Estimates, from a fitted model

# ML-estimated linear thermal expansion coefficient [10⁻⁶/K]; ML-estimated melting point [K]; ML-estimated Debye temperature [K]
C5La3: 10.4 2000 343
LuVS4: 10.4 1400 249
GdKS11W2Zn3: 13.3 1200 231
Ga2Mn3O12Si3: 6.5 1700 633
Ce9LuNaO30Zr5: 9.0 2300 465
NiW2: 7.1 2300 376
P0.2Sb0.8: 11.8 780 206
Al6P: 14.0 970 465
Ba(HS)2: 18.1 820 203
As5OPt3 (P63/mcm): 8.7 1300 290
CS: 27.4 220 137
Ca3CrP4: 14.7 1600 359
CaO5Zr2: 9.0 2400 561
Fe2N0.658Sr0.1834Ce0.0786 (P-31m): 13.9 1500 378
YbLuPd: 14.2 1200 160
Mg15ZnTe16 (P4/mmm): 9.9 1400 215
C2S6Pt: 18.8 690 204
Al2Mn3O12Ti3: 7.2 1800 628
Mo0.99W0.01: 5.1 2900 454
MgSeO4: 12.5 1200 482
Pt0.27Ru0.73: 7.2 2200 455
SiZn2: 13.6 990 413
As2OSi2: 8.1 1300 304
Cl5Hg3: 45.2 510 115
As2La4Se3: 11.0 2000 242
TaZr2: 6.8 2000 163
Ru0.4Pd0.6S1.95: 9.1 1100 298
Tl0.99Fe0.3Ni0.7O2: 12.5 1200 251
Mg3(BiO3)2 (Pnnm): 10.5 1500 367
Pt0.11Ir0.89: 6.7 2500 364